Properties predicted by machine learning for known or invented materials (not simulated directly).

We ran ML-DFT (r2SCAN) on the YGa2/ZnO(0001) interface and found that its interface energy is -2.7 J/m².
We ran ML-DFT (r2SCAN) on the (100) surface of CdCr2O4 in Fd-3m and found that its adsorption energy of H by r2SCAN is -0.5 eV.
When CaZn2Se3 in Cc is calculated with ML-r²SCAN+rVV10, the mean lattice thermal conductivity with one isotope of each element at 300 K by the Boltzmann equation in r2SCAN is 1.7 W/(m K).
We ran ML-DFT (r2SCAN) on F in the Ir matrix (T = 450 K) and found that its free energy of segregation to grain boundaries is -1.6 eV.